Every entry in this file is a machine-learned estimate of what the listed functional would return, not a calculated or measured result. Some random noise has been added.

ML-estimated HSE06 puts the binding energy (separated minus paired, all defects neutral) for the first-neighbour pair formed by one Bi atom in place of a host O atom and F at an interstitial site in monoclinic ZrO2 at 1.7 eV.
Entry for the complex formed when the C_i defect joins the GaV cluster in silicon (remark: all defects neutral): ML-estimated HSE06 binding energy of the added interstitial = about 6.3 eV.
With the ML-estimated r2SCAN functional, the best-site segregation energy for an extra Pd atom between lattice sites in the interfacial region of YSi/Ge(001) (remark: an idealized interface) works out to -1.6 eV.
The ML-estimated r2SCAN relaxed separation energy per unit area for Al-ended 211 MAX-type V2AlC(0001) coated with Sr(111), with 7.8e14 atoms/cm² of H at the boundary (remark: not checked against measurements) is 0.70 J/m2.
Within ML-estimated HSE06, the defect-pair binding energy for an extra O atom between lattice sites and Ru at a site normally held by Si on neighbouring sites in silicon (remark: all defects neutral) comes to 0.12 eV.
Q: What is the ML-estimated HSE06 defect-defect binding energy for GeO2 (P3121) with a single Au interstitial sitting right next to Te substituting for O (remark: all defects neutral)? A: about -0.1 eV.
The neutral-state binding energy for one Se atom in place of a host O atom directly beside Ti occupying one Mg site in rock-salt MgO, according to ML-estimated HSE06, is about 0.11 eV.
The ML-estimated HSE06 prediction for the capture energy (drop in energy on adding one neutral interstitial to the neutral cluster) of Si (Fd-3m) containing one C atom in an interstitial position attached to the S4V cluster is about 0.4 eV.
Question: For an extra Al atom between lattice sites immediately neighbouring a single O atom replacing Si in SiGe, ordered as zinc blende (the real alloy is random), what is the neutral-pair binding energy in ML-estimated HSE06? Answer: about 3.92 eV.
At the ML-estimated HSE06 level, the total cluster binding energy for a vacancy with two C and two N on neighbouring lattice sites in Si (remark: all defects neutral) is 6.2 eV.
[ML-estimated HSE06] The neutral-state binding energy for an extra Al atom between lattice sites in the first coordination shell of substitutional Zn on the W site in bulk 2H-WSe2 is 2.93 eV.
The value we adopt for the ML-estimated HSE06 defect-defect binding energy of the first-neighbour pair formed by an extra C atom between lattice sites and one Sc atom in place of a host Ga atom in zinc-blende GaP (remark: all defects neutral) is 0.9 eV.
Estimated separation energy per unit area (after relaxation, impurity kept on the side that minimizes the energy) for Mo(110) in contact with TiO2-ended cubic perovskite-type SrTiO3(001) across an interface containing a sheet density of 8.2e14 O atoms per cm² (remark: this method failed a lab check: a work of adhesion's change between two substrates) (ML-estimated r2SCAN+rVV10): 1.4 J/m2.
For the minimum segregation energy (interface minus semiconductor interior, at the most favourable site) of a single Pd interstitial in the interfacial region of amorphous HfO2/Si(001) (remark: an idealized interface; a learned potential made the glass), ML-estimated r2SCAN yields -0.44 eV.
